## ScAsTc (space group P4₁2₁2, No. 92)
ML-HSE results
predicted bandgap: 0.00 eV

## Na₄Cd₅P₂Se₁₀S (space group P1̄, No. 2)
ML-r2SCAN+rVV10 results
remark: without LO-TO splitting
highest-frequency Γ mode without LO–TO splitting: 464 1/cm